At the ML-r2SCAN+rVV10 with HSE06 band edges level, hexagonal BN (0001) with an YRh2 (111) overlayer (remark: this method failed a lab check) shows an n-type Schottky barrier height of 1.72 eV.
At the ML-r2SCAN+rVV10 with HSE06 band edges level, LaN (100) with a TaB2 (0001) overlayer (remark: this method failed a lab check) shows an n-type Schottky barrier height of -0.42 eV.
According to ML-r2SCAN+rVV10 with HSE06 band edges, Zn3Mo2O9 (001) with a TiGe2 (111) overlayer (remark: this method failed a lab check) has an n-type Schottky barrier height of 1.54 eV.
According to ML-r2SCAN+rVV10 with HSE06 band edges, SrTe (100) with a LaCu2 (0001) overlayer (remark: this method failed a lab check) has an n-type Schottky barrier height of 0.51 eV.
According to ML-r2SCAN+rVV10 with HSE06 band edges, NbBO4 (110) with a ScRh3 (110) overlayer (remark: this method failed a lab check) has an n-type Schottky barrier height of 0.59 eV.
At the ML-r2SCAN+rVV10 with HSE06 band edges level, BiScO3 (010) with a Co2Si (001) overlayer (remark: this method failed a lab check) shows an n-type Schottky barrier height of 0.95 eV.
According to ML-r2SCAN+rVV10 with HSE06 band edges, MgAs4 (101) with a ScPd3 (100) overlayer (remark: this method failed a lab check) has an n-type Schottky barrier height of 0.75 eV.
According to ML-r2SCAN+rVV10 with HSE06 band edges, Bi2Te2S (0001) with a NbAs (001) overlayer (remark: this method failed a lab check) has an n-type Schottky barrier height of -0.63 eV.